Approximate values from a learned model for possibly hypothetical materials

Formula, Space group, Functional, Cohesive energy of the solid [eV atom⁻¹]
V2RuFe9, #123, ML-DFT-r2SCAN, 4.84
Cu2SnO4, Cmmm, ML-DFT-r2SCAN, 4.29
zirconium monoboride (ZrB), #141, ML-DFT-r2SCAN, 6.69
CuSbF, #11, ML-r2SCAN+rVV10, 3.57
Mg2Ni, #139, ML-DFT-r2SCAN, 2.73
Sr3HfO5, #5, ML-DFT-r2SCAN, 6.17
Rb2La4O7, P-31m, ML-r2SCAN+rVV10, 6.11
Ni5Pd6Sb, #71, ML-DFT-r2SCAN, 4.28